ML-r2SCAN predicts that Cu4ZnSi2O7 (P1) has a distance to the next conduction band of its spin of 1.08 eV.

ML-r²SCAN+U+rVV10 gives Rb2VI5 (#42) a distance to the next conduction band of its spin of 0.40 eV.

ML-r2SCAN gives BaLaCuOsO6 (#1) a distance to the next conduction band of its spin of 0.20 eV.

ML-r²SCAN+U predicts that Ga2Mo4O9 (#5) has a distance to the next conduction band of its spin of 0.26 eV.

ML-r2SCAN predicts that Cu2O(SeO4) (C2/m) has a distance to the next conduction band of its spin of 0.03 eV.

ML-r2SCAN predicts that FrMn(SCN)3 (#14) has a distance to the next conduction band of its spin of 0.01 eV.

ML-r²SCAN+U predicts that U3SiNiAg5F26 (Cc) has a distance to the next conduction band of its spin of 0.02 eV.

ML-r2SCAN predicts that Eu2Zn(BO3)2 (#12) has a distance to the next conduction band of its spin of 1.03 eV.

ML-r²SCAN+rVV10 predicts that Mn12H12CuBr2O7S (#2) has a distance to the next conduction band of its spin of 0.32 eV.

ML-r²SCAN+U predicts that Na2Co2GeO6 (#12) has a distance to the next conduction band of its spin of 0.08 eV.

ML-r²SCAN+U predicts that SrMg2Mn2Cu4Mo3O18 (#146) has a distance to the next conduction band of its spin of 0.02 eV.

ML-r²SCAN+U+rVV10 gives TlMnUCl6 (#1) a distance to the next conduction band of its spin of 0.12 eV.

ML-r²SCAN+U gives Mg7MnSi4O16 (P-1) a distance to the next conduction band of its spin of 1.18 eV.

ML-r2SCAN predicts that Co3GeS4 (#5) has a distance to the next conduction band of its spin of 0.07 eV.

ML-r²SCAN+U gives Ni3Al2Te8 (#5) a distance to the next conduction band of its spin of 0.08 eV.

ML-r²SCAN+rVV10 predicts that Cs2Li2UTe4 (#12) has a distance to the next conduction band of its spin of 0.11 eV.

ML-r2SCAN predicts that La2Mn2O3Se2 (#139) has a distance to the next conduction band of its spin of 0.27 eV.

ML-r²SCAN+U predicts that V(BF4)2 (#12) has a distance to the next conduction band of its spin of 0.23 eV.

ML-r2SCAN predicts that Ba2Ag2NiO2S2 (#139) has a distance to the next conduction band of its spin of 0.91 eV.

ML-r²SCAN+U predicts that RbKUCl6 (P-31c) has a distance to the next conduction band of its spin of 0.00 eV.

ML-r2SCAN predicts that Cs3AmV2O8 (#164) has a distance to the next conduction band of its spin of 0.97 eV.

ML-r²SCAN+U predicts that ordered Ba0.4Sr0.6LaMo2O8 (#8) has a distance to the next conduction band of its spin of 0.05 eV.

ML-r²SCAN+U gives Mg2MnWO6 (#143) a distance to the next conduction band of its spin of 0.08 eV.

ML-r²SCAN+U gives MgFeF5 (#15) a distance to the next conduction band of its spin of 0.01 eV.